CoNb [I41/amd], (213) surface | ML-r2SCAN | work function 4.07 eV
YFe3Pt2 [P6/mmm], (30-31) surface | ML-r2SCAN | work function 3.89 eV